Surrogate-model predictions

{"formula": "zinc blende AlAs", "case": "P_i migration, 1- charge state", "xc": "surrogate HSE06", "migration barrier [eV]": 0.94}
{"formula": "2H-WSe2", "sg": "P63/mmc, no. 194", "case": "Ga_W–Te_Se", "xc": "ML-estimated HSE06", "E_bind (positive means attraction) for Ga_W^-2 + Te_Se^0 → (Ga_W-Te_Se)^-2 [eV]": 0.09}